Values estimated by a neural network for possibly hypothetical materials

Task: estimate the ML-r2SCAN+U result for Ca3Ga2MoO9 [P6_3/mmc].
Answer: estimated E_g 2.1 eV